Output of a DFT surrogate for known or invented materials (not simulated directly)

Al2Co2O7 (I-4) was studied in ML-r2SCAN+U, where its hole effective mass along [001] equals 8.7 m_0.

Within ML-r2SCAN+rVV10, BiSCl (bismuth sulfochloride) (P6_3mc) is found to have a 11 component of the elastic stiffness tensor in Voigt notation of 75 GPa.